Machine-learning estimates for known or invented materials:

Calculations on the Nb2PdS6 bilayer with ML-r2SCAN+rVV10 (remark: this method failed a lab check) yield a work of separation of 0.350 J/m².
Calculations on Ti3Ir4Si (R-3m, No. 166) with ML-r2SCAN yield an estimated band gap of 0.00 eV.
Calculations on Ir5Te4 (Amm2, No. 38) with ML-r2SCAN yield a bulk modulus of 130 GPa.
Calculations on Ba2MgO4 (I4/mmm, No. 139) with ML-r2SCAN yield an energy of formation of -2.47 eV per atom.